# Values estimated by a neural network for possibly hypothetical materials (not calculations)

Calculations on Co1 Nb4 Si1 (001) in P4/mcc with ML-DFT-r2SCAN yield an electron work function of 4.38 eV. With ML-DFT-r2SCAN, we obtain for C2 Mo1 Sr1 (10-11) in R-3m an electron work function of 2.19 eV. With ML-DFT-r2SCAN, we obtain for Ca1 Ni3 (221) in Pm-3m an electron work function of 3.06 eV. With ML-DFT-r2SCAN, we obtain for B3 Nb6 Y2 Zn17 (112) in I4/mcm an electron work function of 3.95 eV. Calculations on B6 Cd1 Ti4 (20-21) in P-6m2 with ML-DFT-r2SCAN yield an electron work function of 4.07 eV. With ML-DFT-r2SCAN, we obtain for the (10-11) surface of VNiGe in P63mc an electron work function of 4.24 eV. With ML-DFT-r2SCAN, we obtain for Cu3 Mg5 Ni9 Pt15 (100) in P-1 an electron work function of 4.66 eV. With ML-DFT-r2SCAN, we obtain for the (110) surface of Ge2ZrGa in Fm-3m an electron work function of 4.24 eV.